Crystal & Space group & System & Method & Remark & Result \\
\hline
V$_2$O$_5$ (vanadium oxide) & Pnma & silicon replacing vanadium & an ML model of the study of a defect (r²SCAN+rVV10, against HSE06's band edges) & further charges may be stable & energy of formation of the defect with the Fermi energy at the gap centre, in the growth limit that favours it 2.34 eV \\
Zn$_3$Hg$_6$Te$_2$S$_4$Cl$_6$ & P$\bar{1}$ & lithium replacing mercury, in the growth that favours it most & ML-r²SCAN+rVV10 with HSE06 band edges & further charges may be stable & energy of defect formation with the Fermi level at the gap centre 0.66 eV \\
Al5As3S3 & Pmm2 & N on As's site, in the growth that favours it most & ML-r²SCAN with HSE06 band edges & further charges may be stable & energy of defect formation with the Fermi level at the gap centre 1.42 eV \\
wurtz-stannite Cu$_2$MgSiS$_4$ & - & lithium replacing magnesium, in the growth that favours it most & ML-r²SCAN with HSE06 band edges & further charges may be stable & energy of defect formation with the Fermi level at the gap centre -0.47 eV \\
La$_2$O$_3$ (lanthanum oxide) & Ia$\bar{3}$ & zirconium replacing lanthanum, in the growth that favours it most & ML-r²SCAN with HSE06 band edges & further charges may be stable & energy of defect formation with the Fermi level at the gap centre -1.06 eV \\
Sc$_6$TeO$_{12}$ & R$\bar{3}$ & fluorine replacing oxygen, in the growth that favours it most & ML-r²SCAN with HSE06 band edges & further charges may be stable & energy of defect formation with the Fermi level at the gap centre 0.49 eV \\
Ga$_7$AlN$_8$ (gallium aluminum nitride) & Cm & nitrogen vacancy, in the growth that favours it most & ML-r²SCAN with HSE06 band edges & further charges may be stable & energy of defect formation with the Fermi level at the gap centre 1.51 eV \\
enargite-type Cu$_3$PS$_4$ & - & native sulfur interstitial, in the growth that favours it most & ML-r²SCAN with HSE06 band edges & further charges may be stable & energy of defect formation with the Fermi level at the gap centre 2.55 eV \\
Na$_2$InTi(PO$_4$)$_3$ & Cc & gallium replacing indium, in the growth that favours it most & ML-r²SCAN with HSE06 band edges & further charges may be stable & energy of defect formation with the Fermi level at the gap centre 0.07 eV \\
BaSm$_2$PtO$_5$ (barium samarium platinum oxide) & P4/mbm & lanthanum replacing barium, in the growth that favours it most & ML-r²SCAN with HSE06 band edges & further charges may be stable & energy of defect formation with the Fermi level at the gap centre 1.52 eV \\
Rb-K-Bi compound Rb$_5$KBi$_2$ & P1 & hydrogen interstitial, in the growth that favours it most & ML-r²SCAN with HSE06 band edges & further charges may be stable & energy of defect formation with the Fermi level at the gap centre 0.61 eV \\
K$_2$Ba$_2$O$_3$ (potassium barium oxide) & R$\bar{3}$m & boron replacing oxygen, in the growth that favours it most & ML-r²SCAN with HSE06 band edges & further charges may be stable & energy of defect formation with the Fermi level at the gap centre 3.90 eV \\
half-Heusler DyPdBi & - & antimony replacing bismuth, in the growth that favours it most & ML-r²SCAN with HSE06 band edges & further charges may be stable & energy of defect formation with the Fermi level at the gap centre -0.05 eV \\
CdSbP & C2 & Cd vacancy, in the growth that favours it most & ML-r²SCAN+rVV10 with HSE06 band edges & further charges may be stable & energy of defect formation with the Fermi level at the gap centre 1.55 eV \\
ZnWS$_4$ (zinc tungsten sulfide) & P2/c & native sulfur interstitial, in the growth that favours it most & ML-r²SCAN with HSE06 band edges & further charges may be stable & energy of defect formation with the Fermi level at the gap centre 1.13 eV \\
CdSiAsP & I2$_1$2$_1$2$_1$ & cerium replacing cadmium, in the growth that favours it most & ML-r²SCAN with HSE06 band edges & further charges may be stable & energy of defect formation with the Fermi level at the gap centre 1.97 eV \\
Ba$_3$GeO & Pnma & native oxygen interstitial, in the growth that favours it most & ML-r²SCAN+rVV10 with HSE06 band edges & further charges may be stable & energy of defect formation with the Fermi level at the gap centre 0.76 eV \\
YWN$_3$ (yttrium tungsten nitride) & C2/c & bismuth replacing tungsten & an ML model of the study of a defect (r²SCAN, against HSE06's band edges) & further charges may be stable & energy of formation of the defect with the Fermi energy at the gap centre, in the growth limit that favours it 4.64 eV \\
Y2MoO5 & P-1 & Zr on Y's site, in the growth that favours it most & ML-r²SCAN with HSE06 band edges & further charges may be stable & energy of defect formation with the Fermi level at the gap centre 0.02 eV \\
Cu$_2$InGaO$_4$ (copper indium gallium oxide) & P$\bar{3}$m1 & chlorine replacing oxygen, in the growth that favours it most & ML-r²SCAN with HSE06 band edges & further charges may be stable & energy of defect formation with the Fermi level at the gap centre 2.33 eV \\
YB$_3$O$_6$ & Ibam & hydrogen interstitial, in the growth that favours it most & ML-r²SCAN with HSE06 band edges & further charges may be stable & energy of defect formation with the Fermi level at the gap centre 1.88 eV \\
SrYF$_5$ (strontium yttrium fluoride) & C2/c & palladium replacing yttrium, in the growth that favours it most & ML-r²SCAN with HSE06 band edges & further charges may be stable & energy of defect formation with the Fermi level at the gap centre 0.50 eV \\
Si$_3$As$_4$ & P$\bar{4}$3m & selenium replacing arsenic, in the growth that favours it most & ML-r²SCAN with HSE06 band edges & further charges may be stable & energy of defect formation with the Fermi level at the gap centre 0.81 eV \\
BaCo$_2$O$_2$ (barium cobalt oxide) & I4$_1$/amd & yttrium replacing cobalt, in the growth that favours it most & ML-r²SCAN with HSE06 band edges & further charges may be stable & energy of defect formation with the Fermi level at the gap centre 2.90 eV \\